Properties predicted by machine learning for known or invented materials (not simulated directly)

Formula; Symmetry; Method; Refractive-index anisotropy at 589 nm
Rb3GaAs2O6; P-3m1; ML-r2SCAN+U shifted to the HSE06 gap; 0.08
O6RhSr3Y; P2_1; ML-r2SCAN shifted to the HSE06 gap; 0.10
NaTaO2(SeO3); Pbcm; ML-r2SCAN shifted to the HSE06 gap; 0.14
CsCuF5; P1; ML-r2SCAN shifted to the HSE06 gap; 1.1
BaLiP3U; P2_1/m; ML-r2SCAN shifted to the HSE06 gap; 0.9
Br9C4NO4S; Pc; ML-r2SCAN+rVV10 shifted to the HSE06 gap; 0.16
K3Zn2PbBr11; P4/mnc; ML-r2SCAN+rVV10 shifted to the HSE06 gap; 0.16
BrPSr2; R-3m; ML-r2SCAN+rVV10 shifted to the HSE06 gap; 0.06
Ag2F4Mg; C2/m; ML-r2SCAN shifted to the HSE06 gap; 0.05
GeSSe; C2/c; ML-r2SCAN+rVV10 shifted to the HSE06 gap; 0.22
NaPaSe2Te; C2/m; ML-r2SCAN+rVV10 shifted to the HSE06 gap; 0.9
Ag2Br2CdF7Ta; P-1; ML-r2SCAN+rVV10 shifted to the HSE06 gap; 0.10
BiBr8CsHg2; P-1; ML-r2SCAN+rVV10 shifted to the HSE06 gap; 0.13
MgO6Sr2U; R32; ML-r2SCAN shifted to the HSE06 gap; 0.019
CoO7PdTe2; C2; ML-r2SCAN shifted to the HSE06 gap; 0.24
K2SnBr6; P4/mnc; ML-r2SCAN+rVV10 shifted to the HSE06 gap; 0.016